Properties predicted by machine learning for real and hypothetical materials (not simulated directly):

orthorhombic BaP10 (space group Cmc21, #36), point defect O_P by ML-r2SCAN with HSE06 band edges (remark: further charges may be stable) → (1+/0) thermodynamic transition level above the valence band edge 0.95 eV